Approximate values from a learned model for real and hypothetical materials (not simulated directly).

compound; method; result
HfSe3 (10-1) (P2_1/m)/CuInSe2 (101) (I-42d) heterostructure; ML-r²SCAN+rVV10 with HSE06 band edges; ΔEv (HfSe3 relative to CuInSe2) 0.32 eV
Fm-3m CaF2(110) on Fm-3m BaS(100); ML-r²SCAN+rVV10 with HSE06 band edges; ΔEv (CaF2 relative to BaS) -4.46 eV
AlAs (111)A (F-43m)/Ta3N5 (001) (Cmcm) heterostructure; ML-r²SCAN+rVV10 with HSE06 band edges; ΔEv (AlAs relative to Ta3N5) 1.36 eV
ZnS (110) (F-43m)/GaAs (100) (F-43m) heterostructure, lattice match 2; ML-r²SCAN+rVV10 with HSE06 band edges; ΔEv (ZnS relative to GaAs) -1.41 eV
BaO (100) (Fm-3m)/La2O3 (110) (Ia-3) heterostructure; ML-r²SCAN+rVV10 with HSE06 band edges; ΔEv (BaO relative to La2O3) 0.83 eV
SiS2 (010) (Ibam)/BaZrO3 (100) (Pm-3m) heterostructure, lattice match 3; ML-r²SCAN+rVV10 with HSE06 band edges; ΔEv (SiS2 relative to BaZrO3) -1.14 eV
Na2PtO2 (001) (Immm)/ScVO4 (101) (I4_1/amd) heterostructure; ML-r²SCAN+rVV10 with HSE06 band edges; ΔEv (Na2PtO2 relative to ScVO4) 2.63 eV
P3121 BeF2(10-11) on P4/nmm SnO(001); ML-r²SCAN+rVV10 with HSE06 band edges; ΔEv (BeF2 relative to SnO) -7.25 eV
SiC2N4 (100) (Pn-3m)/In2Ge2O7 (010) (C2/m) heterostructure; ML-r²SCAN+rVV10 with HSE06 band edges; ΔEv (SiC2N4 relative to In2Ge2O7) 1.28 eV
AgYTe2 (001) (P-42_1m)/BiVO4 (110) (C2/c) heterostructure; ML-r²SCAN+rVV10 with HSE06 band edges; ΔEv (AgYTe2 relative to BiVO4) 2.61 eV
HfZrO4 (001) (P-1) [baddeleyite (001)]/Bi2SiO5 (100) (Cmc2_1) heterostructure, lattice match 4; ML-r²SCAN+rVV10 with HSE06 band edges; ΔEv (HfZrO4 relative to Bi2SiO5) -0.32 eV
Pnma BaI2(100) on Fm-3m ZrO2(110); ML-r²SCAN+rVV10 with HSE06 band edges; ΔEv (BaI2 relative to ZrO2) -0.02 eV
MgF2 (110) (P4_2/mnm)/CuInSe2 (110) (I-42d) heterostructure; ML-r²SCAN+rVV10 with HSE06 band edges; ΔEv (MgF2 relative to CuInSe2) -5.98 eV
AlInP2 (112) (P-4m2) [zincblende (110)]/BiAlO3 (11-20) (R3c) heterostructure; ML-r²SCAN+rVV10 with HSE06 band edges; ΔEv (AlInP2 relative to BiAlO3) 2.17 eV
Cu2MgSiSe4 (110) (Pmn2_1)/Sc2O3 (100) (Ia-3) heterostructure; ML-r²SCAN+rVV10 with HSE06 band edges; ΔEv (Cu2MgSiSe4 relative to Sc2O3) 2.63 eV
Sc2Te3 (001) (Fddd)/ScAlN2 (010) (Pmc2_1) [wurtzite (10-10)] heterostructure; ML-r²SCAN+rVV10 with HSE06 band edges; ΔEv (Sc2Te3 relative to ScAlN2) 1.68 eV